Surrogate-model predictions

Within ML-predicted r²SCAN+rVV10, a film of NaBr (100) (Fm3̄m) on SrBr₂ (001) (P4/n) is found to have a work of separation of 0.3 J/m2.
a film of LiPb (101̄1) (R3̄m) on Sc₂O₂S (0001) (P6₃/mmc) was studied in ML-predicted r²SCAN+rVV10 (remark: this method failed a lab check: work of separation), where its work of separation equals 0.8 J/m2.
Within ML-predicted r²SCAN+rVV10, a film of ZrPtGe (001) (Pnma) on In (110) (I4/mmm) is found to have a work of separation of 2.2 J/m2.
Within ML-predicted r²SCAN+rVV10, a film of CdSe (111)A (F4̄3m) on GaSb (111)A (F4̄3m) is found to have a work of separation of 0.9 J/m2.
a film of MoC (101̄0) (P6̄m2) on Nb₃Al₂C (100) (P4₁32) was studied in ML-predicted r²SCAN+rVV10, where its work of separation equals 4.3 J/m2.
Co (0001)/MnP-type NiGe (111) was studied in ML-predicted r²SCAN+rVV10 (remark: this method has passed no lab check, and failed one on pairs that react), where its work of separation equals 3.4 J/m2.
Within ML-predicted r²SCAN+rVV10, a film of TiIr₃ (111) (Pm3̄m) on CuAl₂ (110) (I4/mcm) is found to have a work of separation of 4.9 J/m2.
a film of LaMg (111) (Pm3̄m) on Y₂C (0001) (R3̄m) was studied in ML-predicted r²SCAN+rVV10, where its work of separation equals 1.7 J/m2.
a film of ZrTe (101̄1) (P6̄m2) on NiMnSb (111) (F4̄3m) was studied in ML-predicted r²SCAN+rVV10, where its work of separation equals 2.6 J/m2.
Within ML-predicted r²SCAN+rVV10, a film of TbMg (100) (Pm3̄m) on SrZnF₄ (001) (I4₁/a) (remark: this method failed a lab check: work of separation) is found to have a work of separation of 3 J/m2.
a film of Nb₂AlC (0001) (P6₃/mmc) on Rb₂PtCl₆ (111) (Fm3̄m) was studied in ML-predicted r²SCAN+rVV10 (remark: this method failed a lab check: work of separation), where its work of separation equals 2.1 J/m2.
a film of Pd₂Si (0001) (P6̄2m) on PtIn₂ (110) (Fm3̄m) was studied in ML-predicted r²SCAN+rVV10, where its work of separation equals 2.4 J/m2.